These calculated values have been blurred a little, so none is exact

Calculations on Hf on the Si sublattice adjacent to substitutional Zr on the Si site in α-quartz SiO2 with approximate HSE06 yield a binding energy (positive if they attract) (between neutral defects) of -0.18 eV.
With approximate HSE06, we obtain for Ge occupying one Al site and a single Cl atom replacing O on neighbouring sites in α-Al2O3 (remark: the host may rearrange around Cl_O(-1); some electrons of Ge_Al(-3) may be the host's own) a binding energy evaluated at the conduction band's bottom of 1.33 eV.
With approximate HSE06, we obtain for As on N's site next to Cd on Ga's site in wurtzite GaN in P63mc (remark: As_N–Cd_Ga can rearrange into a lower defect) an equilibrium binding energy at mid-gap of 0.02 eV.
With approximate HSE06, we obtain for the first-neighbour pair formed by a single Ti atom replacing Zr and the O monovacancy in monoclinic ZrO2 a binding energy (positive if they attract) (Fermi level at mid-gap) of 0.71 eV.
With approximate HSE06, we obtain for P on Si's site next to a vacancy of Hf in hafnon, HfSiO4 (remark: the host may rearrange around P_Si–v_Hf(+1); P_Si–v_Hf can rearrange into a lower defect) a reaction energy gain for P_Si(+1) + v_Hf(0) → P_Si–v_Hf(+1) of 0.17 eV.
With approximate HSE06, we obtain for F on O's site next to a vacancy of O in litharge-type SnO a pair binding energy (F_O(+1) + v_O(0) → F_O–v_O(+1)) of 0.27 eV.
With approximate HSE06, we obtain for the first-neighbour pair formed by the Be_Si substitutional defect and Ge occupying one Si site in 4H-SiC a E_B (neutral) of 0.16 eV.
Calculations on the V_Zn defect next to a vacant Zn site in wurtzite ZnO with approximate HSE06 (remark: the host may rearrange around v_Zn–v_Zn(0)) yield a binding energy evaluated at the valence band's top of 0.66 eV.
With approximate HSE06, we obtain for C on O's site next to Zn on Ga's site in monoclinic Ga2O3 (remark: the host may rearrange around C_O–Zn_Ga(+5); C_O–Zn_Ga(+5) may not be converged) a binding energy of the +5 complex of 4.05 eV.
With approximate HSE06, we obtain for the first-neighbour pair formed by As occupying one C site and Mg on the C sublattice in C in Fd-3m a pair binding energy (As_C(+1) + Mg_C(-2) → As_C–Mg_C(-1)) of 2.14 eV.
Calculations on Pt on Si's site next to interstitial H in diamond cubic Si in Fd-3m with approximate HSE06 yield an equilibrium binding energy at the valence band's top of 1 eV.
Calculations on the Al_Sn substitutional defect with the O vacancy as its nearest neighbour in rutile SnO2 in P42/mnm with approximate HSE06 yield a binding energy associated with Al_Sn(-1) + v_O(+2) → Al_Sn–v_O(+1) of 1.44 eV.
With approximate HSE06, we obtain for a nearest-neighbor pair of Mg in place of one Hf atom and Mg at a Hf site in HfZrO4 in Pc (an ordered alloy) (remark: the host may rearrange around Mg_Hf–Mg_Hf(0); the host may rearrange around Mg_Hf(0)) a binding energy in the neutral charge state of 1.47 eV.
With approximate HSE06, we obtain for a fluorine atom occupying an oxygen site next to the silicon vacancy in sinoite (Si2N2O) (remark: v_Si(-3) may not be converged; v_Si can rearrange into a lower defect) a binding energy for F_O(+1) + v_Si(-3) → F_O–v_Si(-2) of 4.76 eV.
With approximate HSE06, we obtain for Si at a site normally held by Al immediately neighbouring C occupying one N site in wurtzite AlN a binding energy (attraction positive) for C_N(+1) + Si_Al(+1) → C_N–Si_Al(+2) of -0.3 eV.
Calculations on the nearest-neighbour pair of F on the O sublattice and a single La atom replacing Hf in monoclinic HfO2 with approximate HSE06 yield a binding energy with the Fermi level at the conduction band's bottom of 0.97 eV.
With approximate HSE06, we obtain for the nearest-neighbour pair of the C-on-Si substitution and Sn on the Ge sublattice in zinc-blende SiGe in F-43m (an ordered alloy) (remark: C_Si–Sn_Ge(0) can rearrange into a lower defect; C_Si(0) can rearrange into a lower defect; Sn_Ge(0) can rearrange into a lower defect) a pair binding energy for a Fermi level at mid-gap of 0.5 eV.
With approximate HSE06, we obtain for the nearest-neighbour configuration of Y on the La sublattice and one Y atom in place of a host La atom in hexagonal La2O3 a reaction energy gain for Y_La(0) + Y_La(+1) → Y_La–Y_La(+1) of -0.47 eV.
Calculations on the Al_Si-Y_Zr pair in zircon (ZrSiO4) with approximate HSE06 (remark: the host may rearrange around Al_Si–Y_Zr(+1)) yield a binding energy for E_F pinned at the valence band's top of 0.18 eV.
Calculations on the H interstitial with substitutional Mg on the B site as its nearest neighbour in cubic BN with approximate HSE06 yield a complex binding energy for total charge -2 of 0.01 eV.
Calculations on a single Be atom replacing Ga in the first coordination shell of a single B atom replacing Ga in zinc-blende GaAs with approximate HSE06 yield a binding energy (positive if they attract) (Fermi level at mid-gap) of -0.1 eV.
Calculations on Zr on the In site beside Hf on the In site in bixbyite In2O3 with approximate HSE06 yield a binding energy (positive if they attract) (between neutral defects) of 0.61 eV.
With approximate HSE06, we obtain for a Si_N substitution next to Ti replacing a Si atom in β-Si3N4 an energy released by the reaction Si_N(+2) + Ti_Si(0) + h⁺ → Si_N–Ti_Si(+3) of 3.43 eV.
With approximate HSE06, we obtain for the first-neighbour pair formed by a single Ca atom replacing La and the N_O substitutional defect in rhombohedral LaAlO3 in R-3c a binding energy (attraction positive) for Ca_La(-1) + N_O(-1) → Ca_La–N_O(-2) of -0.52 eV.
Calculations on the nearest-neighbour configuration of a vacant O site and the O vacancy in rock-salt MgO with approximate HSE06 yield a binding energy, neutral complex from neutral partners of 0.22 eV.